La2TaCu3Ir4 [Immm] by ML-r²SCAN → formation energy -0.50 eV/atom
MgTiZn<sub>4</sub> [Pmmm, #47] by ML-r²SCAN → estimated bandgap 0.00 eV
LiZn<sub>2</sub>InTe<sub>4</sub> [Cmcm, #63] by ML-HSE → estimated bandgap 1.88 eV
BaGa(BO<sub>3</sub>)F<sub>2</sub> [P6<sub>3</sub>/m, #176], Au<sub>B</sub>, in the growth that favours it most by ML-r2SCAN with HSE06 band edges (remark: further charges may be stable) → ΔH<sub>f</sub> (E<sub>F</sub> = E<sub>VBM</sub> + E<sub>g</sub>/2) 3.76 eV
Ni<sub>4</sub>Tl<sub>3</sub>P [Im-3m, #229], neutral V<sub>Ni</sub>, Ni-rich by ML-r²SCAN → defect formation enthalpy ΔH<sub>f</sub> -0.07 eV
Pb<sub>14</sub>H<sub>14</sub>CuIN<sub>2</sub>O<sub>2</sub> [Pc, #7] by ML-HSE → estimated bandgap 1.09 eV
amorphous Si59Ge25N16 oxide by ML-r²SCAN (remark: a learned potential made the glass) → static k value 4.72
(01-15) FeCu<sub>2</sub>Al<sub>4</sub> surface [R-3m, #166] by ML-r²SCAN → work function 4.43 eV
ReIr on amorphous SiO2 by ML-r²SCAN (remark: a learned potential made the glass) → unrelaxed W<sub>ad</sub> 0.84 J/m2
(10-11) Ni<sub>12</sub>Cu<sub>3</sub>Zn surface [P-3m1, #164] by ML-r²SCAN → surface energy per unit area 2.22 J/m2
cubic NaCl(110) on a cubic PbTe(110) substrate by ML-r2SCAN+rVV10 with HSE06 band edges → valence band offset ΔE<sub>v</sub> (positive if lower in the substrate) -3.36 eV
AuCr gate electrode on a-Al<sub>2</sub>O<sub>3</sub>, interfacial oxygen 2 nm⁻² by ML-r²SCAN (remark: a learned potential made the glass) → unrelaxed W<sub>ad</sub> 1.66 J/m2
Sr<sub>16</sub>Al<sub>3</sub>Zn<sub>7</sub>Ga<sub>2</sub>Au [I-4m2, #119] by ML-r²SCAN → unscreened plasma frequency 1.61 eV
Hg<sub>7</sub>SnAs<sub>4</sub>I<sub>6</sub> [P2<sub>1</sub>3, #198] by ML-r2SCAN+rVV10 → effective mass of electrons 0.228 m0
ZrOF<sub>2</sub> (zirconium oxydifluoride) [Pca2<sub>1</sub>, #29], Nb<sub>Zr</sub> by ML-HSE (remark: further charges may be stable) → acceptor ionization energy (0/-1) 5.22 eV
NaLi<sub>2</sub>AlH<sub>6</sub> [R3, #146], V<sub>H</sub> by ML-HSE (remark: further charges may be stable) → (+1/0) charge transition level above the VBM 3.11 eV
LiBiHf<sub>2</sub>S<sub>6</sub> [Imm2, #44] by ML-HSE → estimated bandgap 2.12 eV
La<sub>2</sub>TiO<sub>5</sub> [Cmc2<sub>1</sub>, #36] by ML-r²SCAN (remark: without LO-TO splitting) → highest-frequency Γ mode without LO–TO splitting 808 cm⁻¹
La<sub>2</sub>Ti<sub>8</sub>Al<sub>4</sub>Pd<sub>7</sub> [Pm, #6] by ML-r²SCAN → elastic shear modulus 42.2 GPa
Tutton salt Tl<sub>2</sub>Ni(SO<sub>4</sub>)<sub>2</sub>·6H<sub>2</sub>O by ML-r²SCAN (remark: without LO-TO splitting) → highest-frequency Γ mode without LO–TO splitting 3546 cm⁻¹
amorphous Lu0.9Al0.1O1.05 on GaN by ML-r2SCAN with hybrid band edges (remark: a learned potential made the glass; this method failed a lab check) → ΔE<sub>c</sub> (barrier for electrons) 1.15 eV
HgS/In0.625Al0.375As on GaAs(110) by ML-HSE06 with spin–orbit coupling (remark: this method failed a lab check) → conduction band offset ΔE<sub>c</sub> (positive if lower in the first layer) 1.09 eV
(30-31) Sc<sub>15</sub>InGa<sub>2</sub>N<sub>12</sub> surface [P-62m, #189] by ML-r²SCAN → surface energy per unit area 1.63 J/m2
WB<sub>2</sub>/Si(001) Schottky contact, with Er segregated at the interface by ML-r2SCAN with HSE06 band edges (remark: this method failed a lab check; 4f levels left out) → electron barrier height 0.31 eV
melt-quenched amorphous Hf-Sr-O-N (cation ratio Hf:Sr = 55:45, N/(N+O) = 0.7) by ML-r2SCAN+rVV10 (remark: a learned potential made the glass) → E 87 GPa
Cu<sub>2</sub>Zr<sub>3</sub>O<sub>8</sub> [C2/m, #12] by ML-r²SCAN → effective mass of electrons 6.3 m0
In<sub>0.1875</sub>Al<sub>0.5</sub>Ga<sub>0.3125</sub>Sb/In<sub>0.3125</sub>Ga<sub>0.6875</sub>As<sub>0.5</sub>P<sub>0.5</sub> interface on a (001) In<sub>0.4375</sub>Ga<sub>0.5625</sub>P substrate by ML-HSE06 with spin–orbit coupling (remark: this method failed a lab check) → valence band offset ΔE<sub>v</sub> (positive if lower in the second layer) 1.19 eV
RhNiMg [Imma], (103) surface by ML-r²SCAN → surface energy per unit area 1.85 J/m2
Na<sub>2</sub>PbSrBr<sub>6</sub> [R3, #146] by ML-r2SCAN+U+rVV10 → effective mass of electrons 1.43 m0
NaNbO<sub>3</sub>/SrHfO<sub>3</sub> interface on a (001) CaZr<sub>0.5</sub>Ti<sub>0.5</sub>O<sub>3</sub> substrate by an ML model of a dielectric-dependent hybrid with spin–orbit coupling (remark: this method failed a lab check) → conduction band offset ΔE<sub>c</sub> (positive if lower in the first layer) 2.64 eV
Ba<sub>2</sub>Ca<sub>3</sub>Zr<sub>2</sub> [Cmmm, #65] by ML-r²SCAN → formation energy 0.14 eV/atom
Sr3LaMn4O10 [Pm] by ML-r²SCAN → formation energy -2.69 eV/atom